These calculated values have been blurred a little, so none is exact

Task: estimate the approximate HSE result for a defect pair of a Mg-on-Hf substitution and an Y-on-Zr substitution in HZO in Pc, No. 7 (ordered mixed crystal).
Answer: binding energy (positive if they attract) (Mg_Hf(-2) + Y_Zr(-1) → Mg_Hf–Y_Zr(-3)) 0.21 eV